Estimated by a model fitted to DFT

Calculations on the $\mathrm{F_{O}}$-$\mathrm{Be_{i}}$ associate in m-hafnium(IV) oxide with ML-HSE (remark: shallow levels aren't counted) yield a transition level below conduction band (+1/-1) of 0.62 eV. With ML-HSE, we obtain for the $\mathrm{Al_{C}}$-$\mathrm{Ti_{Si}}$ associate in 4H-carborundum (remark: shallow levels aren't counted) a transition level below conduction band (0/-1) of 1.54 eV. Calculations on Al on Ga's site next to As on Ga's site in zinc-blende GaP (space group F-43m) with surrogate HSE (remark: shallow levels aren't counted) yield a transition level below conduction band (+2/+1) of 1.43 eV. Calculations on the $\mathrm{C_{N}}$-$\mathrm{N_{i}}$ associate in aluminium nitride with ML-estimated HSE (remark: shallow levels aren't counted) yield a transition level below conduction band (+4/+3) of 5.42 eV.